# Learned estimates of DFT results (not first-principles results)

ML-r2SCAN+rVV10 run on amorphous Ge43Te17Ga23Se17 (remark: a learned potential made the glass) finished: elastic modulus = 52.8 GPa